{"formula": "Zr₄SrAu₃", "sg": "P4mm, #99", "xc": "ML-r²SCAN", "optical reflectivity R at 450 nm [%]": 52}